Estimates, from a fitted model

Table. ML-estimated Debye temperature [K].
B2 Br1 Er1 | 363
Co0.42Mn0.58Ge | 380
Co4 Ti1 | 419
C2 Mo5 Si1 (I4/mcm, No. 140) | 507
Pd1 Ta1 Tm1 | 225
Ag₃Zn₁.₉₈Sr₀.₀₂SbO₆ | 293
ErCu4B | 329
Co1 Cu3 Fe5 Pd4 | 335
Cu2 Eu1 Ge4 | 275
Cr1 Nb1 Ta1 V1 (Im3̄m, No. 229) | 310
Co2 Gd2 La1 O4 Se2 | 285
PdB₁.₇₇Si₀.₂ | 450
EuFeAs₀.₇P₀.₃O₀.₈₅ (P4/nmm, No. 129) | 289
Ce1 Nb1 Sb3 | 219
Mg4Ni7As6 | 307
Ba4 Cr1 F3 N2 S1 | 238